Q: What does ML-r²SCAN give for Sr3Mo2O9 (I41/amd) (at 300 K)?
A: The κph is 1.41 W m-1 K-1.

Q: What does ML-r2SCAN+rVV10 give for Ca₃SnPo₄ (P4/mmm) (at 300 K)?
A: The κph is 2.35 W m-1 K-1.

Q: What does ML-r²SCAN give for SnNb2O6 (Pmm2) (at 300 K)?
A: The κph is 1.98 W m-1 K-1.

Task: estimate the ML-r2SCAN+rVV10 result for CsCuAl₂Te₄ (I4̄) (at 300 K).
Answer: κph 1.32 W m-1 K-1

Q: What does ML-r²SCAN give for LiLaTh₂N₄ (Cmcm) (at 300 K)?
A: The κph is 4.8 W m-1 K-1.

Task: estimate the ML-r²SCAN result for BeSeAsP (I2₁2₁2₁) (at 300 K).
Answer: κph 25.0 W m-1 K-1

Q: What does ML-r²SCAN give for AgCuSO4 (I-4) (at 300 K)?
A: The κph is 0.87 W m-1 K-1.

Q: What does ML-r²SCAN give for YB₃O₆ (P2₁/c) (at 300 K)?
A: The κph is 6.8 W m-1 K-1.

Q: What does ML-r²SCAN give for Hg2Ti4O9F2 (C2/m) (at 300 K)?
A: The κph is 2.43 W m-1 K-1.

Q: What does ML-r²SCAN give for AgFeS₂ (P4₂nm) (at 300 K)?
A: The κph is 1.15 W m-1 K-1.

Q: What does ML-r²SCAN give for Na₆Ga₄Pd₃Se₁₂ (Cmc2₁) (at 300 K)?
A: The κph is 0.66 W m-1 K-1.

Task: estimate the ML-r²SCAN result for ErAgMo₂O₈ (C2/m) (at 300 K).
Answer: κph 1.32 W m-1 K-1

Q: What does ML-r²SCAN give for HgPt₂S₄ (P2/m) (at 300 K)?
A: The κph is 6.2 W m-1 K-1.

Task: estimate the ML-r²SCAN result for BeAl2C2 (R3m) (at 300 K).
Answer: κph 48 W m-1 K-1

Task: estimate the ML-r2SCAN+U result for LiFeNO₄ (Pnma) (at 300 K).
Answer: κph 2.36 W m-1 K-1

Q: What does ML-r2SCAN+rVV10 give for Sr₆TeS₅ (Ia3̄d) (at 300 K)?
A: The κph is 5.2 W m-1 K-1.

Task: estimate the ML-r²SCAN result for Er2Be2GeO7 (P-421m) (at 300 K).
Answer: κph 4.4 W m-1 K-1

Task: estimate the ML-r²SCAN result for cubic antiperovskite Ca₃PN (at 300 K).
Answer: κph 4.3 W m-1 K-1

Q: What does ML-r2SCAN+rVV10 give for Tl₂BaSe₂ (R3̄m) (at 300 K)?
A: The κph is 1.10 W m-1 K-1.

Task: estimate the ML-r2SCAN+rVV10 result for MgZn₂Cd₅Se₇S (P2₁/c) (at 300 K).
Answer: κph 3.11 W m-1 K-1

Task: estimate the ML-r²SCAN result for Ni₂ThO₄ (P3m1) (at 300 K).
Answer: κph 5.5 W m-1 K-1

Q: What does ML-r²SCAN give for TlOCl (R-3) (at 300 K)?
A: The κph is 1.87 W m-1 K-1.

Task: estimate the ML-r2SCAN+U result for CuMnSc₂O₆ (P2₁/c) (at 300 K).
Answer: κph 3.50 W m-1 K-1

Q: What does ML-r²SCAN give for Mg3Se2S (Immm) (at 300 K)?
A: The κph is 5.8 W m-1 K-1.